# Neural-network predictions for known or invented materials (not first-principles results)

RuPt$_{2}$Au (Pmmm) by ML-r²SCAN -> estimated band gap 0.0 eV
Zr$_{3}$Rh$_{2}$Ni$_{2}$Sn$_{3}$ (I-4m2) by ML-GGA-PBEsol -> estimated band gap 0.0 eV
Pt$_{2}$MoSe$_{4}$ (C2/m) by ML-r²SCAN -> estimated band gap 0.0 eV
Na$_{2}$Al$_{8}$Ga$_{7}$Ag$_{14}$BiS$_{32}$ (Cmcm) by ML-r²SCAN -> estimated band gap 1.7 eV